Surrogate-model predictions

compound; symmetry; system; method; remark; result
HfSiO₄; I4₁/amd; aluminum-tungsten pair (Al_Hf–W_Si); surrogate hybrid DFT (HSE06); shallow levels aren't counted; (+2/+1) charge transition level above the VBM 0.02 eV
HfO2; Pca21; Be on Hf's site next to a vacancy of O; surrogate hybrid DFT (HSE06); -; binding energy of the complex (positive if bound) for (Be_Hf-V_O)⁻⁴ formed from Be_Hf⁻² + V_O⁻² -0.27 eV
zinc-blende GaSb; F-43m; Br on Sb's site next to interstitial Co; ML-predicted hybrid DFT (HSE06); -; binding energy of the complex (positive if bound) for neutral pair from neutral constituents 0.31 eV
MgO; Fm-3m; interstitial Mn next to interstitial Ni; surrogate hybrid DFT (HSE06); -; binding energy of the complex (positive if bound) for EF at the VBM -3.22 eV
2H-WSe2; P63/mmc; Li on W's site next to Nb on W's site; ML-predicted hybrid DFT (HSE06); -; binding energy of the complex (positive if bound) for (Li_W-Nb_W)⁻³ formed from Li_W⁻² + Nb_W⁻¹ -0.61 eV
α-SnO; P4/nmm; C on Sn's site next to a vacancy of O; surrogate hybrid DFT (HSE06); shallow levels aren't counted; (+2/+1) charge transition level above the VBM 0.46 eV
tetragonal SrTiO₃; -; carbon-gallium pair (C_Ti–Ga_Sr); estimated hybrid DFT (HSE06); shallow levels aren't counted; (+3/+2) charge transition level above the VBM 0.42 eV
α-quartz SiO2; P3221; P on Si's site next to interstitial Na; ML-predicted hybrid DFT (HSE06); shallow levels aren't counted; (+2/0) charge transition level above the VBM 4.39 eV
diamond cubic Si; Fd-3m; Sb on Si's site next to interstitial Co; surrogate hybrid DFT (HSE06); -; binding energy of the complex (positive if bound) for EF at the VBM -0.46 eV
CdTe; -; sodium-tantalum pair (Na_Cd–Ta_Cd); ML-predicted hybrid DFT (HSE06); -; binding energy of the complex (positive if bound) for neutral pair from neutral constituents 1.83 eV
β-Ga2O3; C2/m; Ag on Ga's site next to Mo on Ga's site; ML-hybrid DFT (HSE06); -; binding energy of the complex (positive if bound) for (Ag_Ga-Mo_Ga)⁰ formed from Ag_Ga⁻² + Mo_Ga⁺² 1.73 eV
GaP; -; nitrogen hopping between interstitial positions, q=-1; ML-estimated DFT (r2SCAN); -; migration barrier 1.48 eV